Machine-learning estimates, not calculations

Task: estimate the ML-r²SCAN+rVV10 result for P-3m1 Sb2Te(0001) on Cmcm Hf3AlN(001).
Answer: work per unit area to separate the interface into two free surfaces 1.9 J m⁻²

Task: estimate the ML-r²SCAN+rVV10 result for a kagome CoSn(10-10)/δ-Ni2Si(101) junction.
Answer: work per unit area to separate the interface into two free surfaces 3.1 J m⁻²

Task: estimate the ML-r²SCAN+rVV10 result for a hexagonal Ta3AlC2(0001)/cubic K2O(111) junction (remark: this method failed a lab check: work of separation).
Answer: work per unit area to separate the interface into two free surfaces 0.9 J m⁻²

Task: estimate the ML-r²SCAN+rVV10 result for a cubic K2O(110)/wurtz-stannite AgCd2GaS4(100) junction.
Answer: work per unit area to separate the interface into two free surfaces 1.1 J m⁻²